Calculated results with some random noise added

{"formula": "4H-SiC", "sg": "P63mc", "case": "Ge substituting for Si and substitutional B on the Si site side by side", "xc": "approximate HSE06", "remark": "at or just beyond a band edge in HSE06", "(+1/0) level measured from the valence band maximum [eV]": 0.02}